Surrogate-model predictions

GaP (F-43m), B$_{i}$ migration, zinc-blende, +3 charge state by ML-estimated HSE06 → migration barrier 1.15 eV
Si (Fd-3m), Si-vacancy-assisted migration of Si-site Cd, diamond-cubic, -1 charge state by ML-estimated HSE06 → migration barrier 1.83 eV
ZnTe (F-43m), Zr$_{i}$ migration, zinc-blende, +1 charge state by ML-predicted r2SCAN → migration barrier 1.56 eV
ZrO$_2$ (P2$_1$/c), O-vacancy-assisted migration of O-site C, monoclinic, -2 charge state by ML-r2SCAN → migration barrier 2.98 eV
WS2 (P63/mmc), vanadium migration by the interstitial mechanism, bulk 2H, charge +3 by surrogate r2SCAN → migration barrier 1.27 eV
SiC (F-43m), Si-vacancy-assisted migration of Si-site O, 3C, neutral by ML-predicted r2SCAN → migration barrier 5.23 eV